Estimates for ideal, clean interfaces

ML-predicted r2SCAN+rVV10 run on CuZn(110) on MoN-ended MoN(11−20) (δ-MoN structure) (remark: this method has passed no lab check, and failed one on pairs that react) finished: W_sep = 2.63 J m⁻²